Estimated by a model fitted to DFT

According to ML-r2SCAN, vacancy-assisted diffusion of substitutional Cr on Si sites in cubic silicon (Fd-3m) (diamond-cubic, q=-1) has a migration barrier of 1.49 eV.

At the ML-HSE06 level, Te on P's site next to Ti on Ga's site in zinc-blende GaP (F-43m) shows a binding energy of the complex (energy released on pairing) for (Te_P-Ti_Ga)× formed from Te_P• + Ti_Ga′ of 0.83 eV.

At the surrogate HSE06 level, a Si–Ge defect pair (Si_O–Ge_Zr) in monoclinic ordered Hf₀.₅Zr₀.₅O₂ (Pc) (ordered alloy structure) (remark: shallow levels aren't counted) shows a (+4/+2) defect level above the top of the valence band of 2.78 eV.

At the ML-estimated HSE06 level, Hf on Ga's site next to interstitial Ga in wurtzite GaN (P63mc) (remark: shallow levels aren't counted) shows a (+2/0) defect level above the top of the valence band of 2.83 eV.

At the ML-HSE06 level, the complex formed by a vanadium interstitial and a Hf atom occupying an Al lattice site in alpha-alumina (R-3c) (remark: shallow levels aren't counted) shows a (+4/+3) defect level above the top of the valence band of 1.74 eV.

At the surrogate HSE06 level, a H–Fe defect pair (Hᵢ–Fe_Ge) in zincblende Si₀.₅Ge₀.₅ (ordered alloy structure) (remark: shallow levels aren't counted) shows a (+1/0) defect level above the top of the valence band of 0.48 eV.

According to estimated HSE06, a La–Cu defect pair (La_Hf–Cu_Hf) in monoclinic hafnium oxide has a binding energy of the complex (energy released on pairing) for Fermi level at the conduction band minimum of -0.13 eV.

At the ML-estimated r2SCAN level, Sᵢ migration in hexagonal beryllium oxide (P6₃mc) (wurtzite, q=+2) shows a migration barrier of 1.78 eV.